Estimates for ideal, clean interfaces

surrogate r2SCAN+rVV10 run on TiO2(101) [P4_2/mnm] on a cubic Rb2O(111) substrate finished: interfacial work of separation = 0.5 J/m2
surrogate r2SCAN+rVV10 run on cubic Mo3Ga(110) on a tetragonal BaTiO3(110) substrate (remark: this method failed a lab check: work of separation) finished: interfacial work of separation = 2.1 J/m2
surrogate r2SCAN+rVV10 run on trigonal ZrTe2(0001) on an orthorhombic GdAlO3(110) substrate (remark: this method failed a lab check: work of separation) finished: interfacial work of separation = 0.3 J/m2
surrogate r2SCAN+rVV10 run on rock-salt ThP(100) on a tetragonal BaO2(001) substrate (remark: this method failed a lab check: work of separation) finished: interfacial work of separation = 2.5 J/m2
surrogate r2SCAN+rVV10 run on Fd-3m TiW(110) [bcc (110)] on P63/mmc BN(0001) (remark: this method failed a lab check: work of separation) finished: interfacial work of separation = 1.2 J/m2
surrogate r2SCAN+rVV10 run on orthorhombic AuSn4(001) on a tetragonal Ti5Si4(100) substrate finished: interfacial work of separation = 2 J/m2
surrogate r2SCAN+rVV10 run on rhombohedral KHoS2(0001) on an InSe(0001) [P6_3/mmc] substrate finished: interfacial work of separation = 0.2 J/m2
surrogate r2SCAN+rVV10 run on P63/mmc Mg(0001) on Pm-3m HfRu(110) finished: interfacial work of separation = 2.5 J/m2
surrogate r2SCAN+rVV10 run on cubic MgAg(110) on a tetragonal CuAl2(101) substrate finished: interfacial work of separation = 2.1 J/m2
surrogate r2SCAN+rVV10 run on Sr-terminated orthorhombic perovskite-type SrZrO3(101) covered by Ca(111) (remark: this method failed a lab check: a work of adhesion's change between two substrates) finished: interfacial work of separation = 0.9 J/m2
surrogate r2SCAN+rVV10 run on tetragonal TaAs(001) on a hexagonal NiSb(10-10) substrate finished: interfacial work of separation = 2.6 J/m2
surrogate r2SCAN+rVV10 run on Fm-3m VH2(110) on P63/mmc Ti(10-10) finished: interfacial work of separation = 4 J/m2
surrogate r2SCAN+rVV10 run on cubic DyH2(111) on a TiO2(110) [P4_2/mnm] substrate (remark: this method failed a lab check: work of separation) finished: interfacial work of separation = 2.2 J/m2
surrogate r2SCAN+rVV10 run on rock-salt KF(100) on a cubic CoAl2O4(100) substrate finished: interfacial work of separation = 0.8 J/m2
surrogate r2SCAN+rVV10 run on cubic CoSi(100) on an orthorhombic BaCeO3(010) substrate (remark: this method failed a lab check: work of separation) finished: interfacial work of separation = 1.8 J/m2
surrogate r2SCAN+rVV10 run on fcc Pt(111) on a cubic AuZn(100) substrate finished: interfacial work of separation = 3.8 J/m2
surrogate r2SCAN+rVV10 run on rhombohedral NiS(02-21) on a perovskite KMgH3(110) substrate (remark: this method failed a lab check: work of separation) finished: interfacial work of separation = 1.2 J/m2
surrogate r2SCAN+rVV10 run on Pbcn FeAl3Si2(110) on P6/mmm TaB2(10-11) finished: interfacial work of separation = 2.6 J/m2
surrogate r2SCAN+rVV10 run on P-3m1 Ge2Sb2Te5(0001) on P63/mmc LaSeF(10-12) finished: interfacial work of separation = 0.4 J/m2
surrogate r2SCAN+rVV10 run on Pmmn Ag3Sn(100) on Pmc21 ScAlN2(100) [wurtzite (11-20)] (remark: this method failed a lab check: work of separation) finished: interfacial work of separation = 1.3 J/m2
surrogate r2SCAN+rVV10 run on cubic ScPt(110) on a hexagonal Ti2InN(0001) substrate finished: interfacial work of separation = 3.6 J/m2
surrogate r2SCAN+rVV10 run on hexagonal Co(0001) on a L12 ScRh3(100) substrate finished: interfacial work of separation = 4.1 J/m2
surrogate r2SCAN+rVV10 run on hcp Er(0001) on a bcc Cs(110) substrate finished: interfacial work of separation = 0.6 J/m2
surrogate r2SCAN+rVV10 run on cubic LaRu2(100) on a rhombohedral As(0001) substrate finished: interfacial work of separation = 1.9 J/m2
surrogate r2SCAN+rVV10 run on orthorhombic perovskite-type YAlO3(001) covered by Os(0001) (remark: this method failed a lab check: a work of adhesion's change between two substrates) finished: interfacial work of separation = 1.7 J/m2
surrogate r2SCAN+rVV10 run on P4/mmm CuAu(110) on P63/mmc ScTe(10-13) finished: interfacial work of separation = 2.2 J/m2
surrogate r2SCAN+rVV10 run on Fm-3m Na2O(110) on Immm LiC(011) finished: interfacial work of separation = 0.8 J/m2
surrogate r2SCAN+rVV10 run on cubic LaPd3(111) on an orthorhombic ScAlN2(100) [wurtzite (11-20)] substrate (remark: this method failed a lab check: work of separation) finished: interfacial work of separation = 1.8 J/m2
surrogate r2SCAN+rVV10 run on AlB2-type YbSi2(10-11) on a rhombohedral Sb2Te3(0001) substrate (remark: this method failed a lab check: work of separation) finished: interfacial work of separation = 0.6 J/m2
surrogate r2SCAN+rVV10 run on FeB-type ZrGe(110) on an orthorhombic Ti6Ge5(010) substrate finished: interfacial work of separation = 3.3 J/m2
surrogate r2SCAN+rVV10 run on tetragonal Hf2Ge(101) on a rhombohedral NaRhO2(10-14) substrate (remark: this method failed a lab check: work of separation) finished: interfacial work of separation = 2.6 J/m2
surrogate r2SCAN+rVV10 run on hexagonal Ti(10-10) on a tetragonal CoSn2(110) substrate finished: interfacial work of separation = 3.7 J/m2